1. In2O3–GeO2–SiO2 glass (51.5 mol% In2O3, 25.8 mol% GeO2, 22.7 mol% SiO2): ML-r²SCAN+rVV10 (remark: a learned potential made the glass) Young modulus 95 GPa
2. Ca2AgGa5 (space group Cmcm): ML-r²SCAN unscreened plasma frequency 3.56 eV